Estimated by a model fitted to DFT

According to ML-HSE06, a nearest-neighbor pair of a lithium interstitial and molybdenum at a silicon site in orthorhombic Si2N2O has a binding energy for all-neutral constituents of 2.51 eV.

At the ML-estimated HSE06 level, a complex of a Cl atom at an interstitial site and a Fe_i interstitial in wurtzite ZnO shows a pair binding energy (Cl_i(+1) + Fe_i(+1) → Cl_i–Fe_i(+2)) of -0.27 eV.

At the ML-estimated HSE06 level, substitutional B on the Si sublattice next to F substituting for C in 4H-SiC shows a binding energy with pair and constituents neutral of 4.21 eV.

At the ML-HSE06 level, a complex of a Cr interstitial and a Li interstitial in germanium shows a complex binding energy for total charge +1 of 0.41 eV.

According to ML-HSE06, a complex of the Li_i defect and the P_O substitutional defect at nearest-neighbour separation in Cu2O (space group Pn-3m) has a fixed-charge binding energy for P_O(-1) + Li_i(+1) → P_O–Li_i(0) of 0.89 eV.

At the ML-estimated HSE06 level, Mo on W's site next to Sc on W's site in tungstenite (WS2) (space group P63/mmc) shows a neutral-state association energy of -0.11 eV.

At the ML-estimated HSE06 level, a complex of Al substituting for Mg and Sr on the Mg site in B1 MgO shows a stabilization energy of the pair in Al_Mg(+1) + Sr_Mg(0) + 2 e⁻ → Al_Mg–Sr_Mg(-1) of 0.16 eV.

According to surrogate HSE06, Ba at a La site paired with a H_i interstitial in hexagonal La2O3 has a pair binding energy at total charge +1 of 0.28 eV.

According to ML-HSE06, the V_Hf-Cu_i pair in monoclinic HfO2 (space group P21/c) has a neutral-state association energy of 6.87 eV.

According to estimated HSE06, Cl at an interstitial site in the first coordination shell of As substituting for O in rhombohedral LaAlO3 (space group R-3c) has an energy gain upon As_O(+5) + Cl_i(+1) → As_O–Cl_i(+6) of 0.2 eV.

At the estimated HSE06 level, the nearest-neighbour pair of substitutional Mn on the Ga site and B at a site normally held by Ga in zinc-blende GaAs (space group F-43m) shows a binding energy, neutral complex from neutral partners of 0.03 eV.

At the ML-HSE06 level, a nearest-neighbor pair of a Mn interstitial and Nb substituting for Mo in 2H-MoS2 (space group P63/mmc) shows a binding energy (positive if they attract) (Nb_Mo(-1) + Mn_i(+2) → Nb_Mo–Mn_i(+1)) of 0.98 eV.

At the ML-predicted HSE06 level, a nearest-neighbor pair of a W_Ge substitution and sulfur in place of one oxygen atom in α-quartz GeO2 shows a binding energy (positive if they attract) (between neutral defects) of 0.47 eV.

According to ML-predicted HSE06, a copper interstitial next to interstitial fluorine in silicon has a binding energy associated with Cu_i(+1) + F_i(-1) → Cu_i–F_i(0) of 0.86 eV.

At the ML-HSE06 level, Sn on Si's site next to Te on N's site in beta-Si3N4 (space group P63/m) shows a binding energy (positive if they attract) (Sn_Si(0) + Te_N(+2) → Sn_Si–Te_N(+2)) of 0.29 eV.

At the ML-estimated HSE06 level, the In_Al-Mg_Al pair in α-Al2O3 (space group R-3c) shows a binding energy of the pair in charge state +2 of 0.02 eV.

According to surrogate HSE06, a nearest-neighbor pair of a Li atom at an interstitial site and a V_O vacancy in monoclinic Ga2O3 has a binding energy of the complex formed via v_O(+2) + Li_i(+1) → v_O–Li_i(+3) of -0.56 eV.

According to estimated HSE06, N at a site normally held by B and a vacant N site on neighbouring sites in bulk hexagonal BN has a binding energy (positive if they attract) (N_B(0) + v_N(+1) → N_B–v_N(+1)) of 2.3 eV.

According to ML-predicted HSE06, a Cr_i interstitial beside a hafnium atom occupying a gallium site in zinc-blende GaP has a pair binding energy for a Fermi level at mid-gap of 0.08 eV.

At the estimated HSE06 level, a vacancy of Al next to interstitial Cr in wurtzite AlN (space group P63mc) shows a binding energy (attraction positive) for v_Al(-2) + Cr_i(+1) → v_Al–Cr_i(-1) of 4.63 eV.

At the ML-HSE06 level, vanadium at an interstitial site adjacent to H at an interstitial site in bixbyite indium oxide (space group Ia-3, no. 206) shows a binding energy of the complex for H_i[+1] + vanadium_i[+2] ⇌ (H_i-vanadium_i)[+3] (positive if bound) of -0.53 eV.

At the ML-estimated HSE06 level, Y substituting for Ga paired with interstitial N in InGaZnO4 (space group P2/m) (an ordered alloy) shows a complex binding energy with E_F at the valence band's top of 0.02 eV.

At the ML-estimated HSE06 level, a nearest-neighbor pair of rhenium at a silicon site and boron at a silicon site in quartz (SiO2) (space group P3221) shows a binding energy (attraction positive) for B_Si(-1) + Re_Si(-1) → B_Si–Re_Si(-2) of -0.45 eV.

According to estimated HSE06, substitutional S on the Te site as a nearest neighbour of K on the Cd sublattice in zinc-blende CdTe has a binding energy, neutral complex from neutral partners of 0.5 eV.

According to surrogate HSE06, a complex of a F atom occupying an As site and W on the Al site in zinc-blende AlAs has an energy gain upon F_As(0) + W_Al(-1) → F_As–W_Al(-1) of 1.75 eV.

According to estimated HSE06, an iron interstitial beside boron replacing a germanium atom in zinc-blende SiGe (an ordered alloy) has an association energy for B_Ge(-1) + Fe_i(0) → B_Ge–Fe_i(-1) of 0.11 eV.

At the ML-estimated HSE06 level, Mg on the Zr sublattice with one K atom in place of a host Hf atom as its nearest neighbour in HfZrO4 (space group Pc) (an ordered alloy) shows a defect-pair binding energy for K_Hf(0) + Mg_Zr(-1) → K_Hf–Mg_Zr(-1) of 1.64 eV.

At the ML-HSE06 level, Ba on the Sr sublattice directly beside Ca at a site normally held by Ti in tetragonal SrTiO3 (space group I4/mcm) shows a binding energy in the neutral charge state of 0.02 eV.

At the ML-predicted HSE06 level, As on the In site next to a C_P substitution in zinc-blende InP (space group F-43m) shows a binding energy (positive if they attract) (As_In(+1) + C_P(-1) → As_In–C_P(0)) of 0.58 eV.

According to ML-HSE06, the Ge_Zr-Mn_i complex in monoclinic ZrO2 (space group P21/c) has a binding energy for Ge_Zr(-2) + Mn_i(-1) → Ge_Zr–Mn_i(-3) of 0.08 eV.

At the ML-HSE06 level, Na replacing a B atom paired with substitutional Se on the As sublattice in zinc-blende BAs shows a pair binding energy for a Fermi level at the valence band's top of 1.04 eV.

According to surrogate HSE06, substitutional Ti on the C sublattice next to the C vacancy in diamond has a binding energy (positive if they attract) (Ti_C(0) + v_C(-1) → Ti_C–v_C(-1)) of 7.52 eV.